Machine-learning estimates, not calculations

ML-r2SCAN+rVV10 gives CdS(112̄0) [P6₃mc] with a CsBr(110) [Pm3̄m] overlayer a work of separation of 0.29 J m-2.
ML-r2SCAN+rVV10 predicts that TiSi(001) [Pnma] with a NiSi₂(111) [Fm3̄m] overlayer has a work of separation of 2.89 J m-2.
ML-r2SCAN+rVV10 gives Ni₂Si(001) [Pnma] with a TbZn(110) [Pm3̄m] overlayer a work of separation of 3.65 J m-2.
ML-r2SCAN+rVV10 gives Al₄CO₄(010) [Cmc2₁] with a CrB(010) [Cmcm] overlayer (remark: this method failed a lab check: work of separation) a work of separation of 1.48 J m-2.